* Au6 Ca12 Hf3 Pd1 Zr2 (space group #166): ML-r2SCAN predicted band gap 0.00 eV
* Pt8PSe7 (space group R3m): ML-r2SCAN predicted band gap 0.00 eV
* In2 Sc1 Y3 (space group #65): ML-r2SCAN predicted band gap 0.00 eV
* Se6 Si2 Sn1 Zr1 (space group #7): ML-r²SCAN+rVV10 predicted band gap 1.26 eV
* LiInCr4S8 (space group F-43m): ML-r²SCAN+rVV10 predicted band gap 1.24 eV
* MgRh2 (space group Fd-3m): ML-r2SCAN predicted band gap 0.00 eV
* Ag1 Li12 N6 Na1 Ni4 (space group #164): ML-r2SCAN predicted band gap 0.00 eV
* Rb3 Sb1 (space group #194): ML-r²SCAN+rVV10 predicted band gap 0.35 eV
* Ga2 Rh3 Ta1 (space group #123): ML-r2SCAN predicted band gap 0.00 eV
* N2 Pd2 Sm3 (space group #166): ML-r2SCAN (remark: 4f levels left out) predicted band gap 0.00 eV
* Al1 Br4 Cu1 (space group #112): ML-r2SCAN predicted band gap 2.76 eV
* Hf7 Ir1 O16 (space group #1): ML-r2SCAN predicted band gap 0.67 eV